Estimated by a model fitted to DFT

crystal  system  method  binding energy (positive if they attract) (Mg_Al(-1) + Ta_Al(+2) → Mg_Al–Ta_Al(+1)) [eV]
wurtzite AlN  single Mg atom replacing Al as a nearest neighbour of Ta on the Al sublattice  ML-HSE06  1.11